Estimates for ideal, clean interfaces

With estimated r2SCAN+rVV10, we obtain for SrMg (100) deposited on aluminum nitride (10-10) (remark: this method failed a lab check: work of separation) an ideal work of separation (W_sep) of 1.62 J/m^2.

Calculations on iron (110) on top of sodium fluoride (110) (rock salt type) with estimated r2SCAN+rVV10 (remark: this method failed a lab check: a work of adhesion's change between two substrates) yield a separation work of 0.81 J/m^2.

With estimated r2SCAN+rVV10, we obtain for nickel diantimonide (010) deposited on platinum (100) an ideal work of separation (W_sep) of 2.93 J/m^2.

Calculations on molybdenum digermanide (101) deposited on argon (110) with estimated r2SCAN+rVV10 (remark: this method failed a lab check: work of separation) yield an ideal work of separation (W_sep) of 0.17 J/m^2.

With estimated r2SCAN+rVV10, we obtain for dysprosium dihydride (110) deposited on Zn₃Mo₂O₉ (001) (remark: this method failed a lab check: work of separation) an ideal work of separation (W_sep) of 1.82 J/m^2.

Calculations on tantalum carbide (100) deposited on lanthanum oxyorthosilicate (010) with estimated r2SCAN+rVV10 (remark: this method failed a lab check: work of separation) yield an ideal work of separation (W_sep) of 1.08 J/m^2.

Calculations on P63/mmc TiSe(10-10) on Ia-3 AgSbF6(100) with estimated r2SCAN+rVV10 (remark: this method failed a lab check: work of separation) yield an ideal work of separation (W_sep) of 0.67 J/m^2.

With estimated r2SCAN+rVV10, we obtain for Fm-3m Rh2P(110) on Fm-3m Ag(100) an ideal work of separation (W_sep) of 2.23 J/m^2.